Surrogate-model predictions

| Formula | Case | Method | Remark | Result |
|---|---|---|---|---|
| rhombohedral LaAlO3 | O at a site normally held by La with a single O vacancy as its nearest neighbour | ML-estimated HSE06 | shallow levels aren't counted | position of the 0/-1 level above the VBM 3.13 eV |
| indium phosphide | substitutional Zn on the In site neighboring vanadium in an interstitial position | ML-predicted HSE06 | - | binding energy Eb (Zn_In[−] + vanadium_i[+] ⇌ (Zn_In–vanadium_i)[0], positive = bound) 0.65 eV |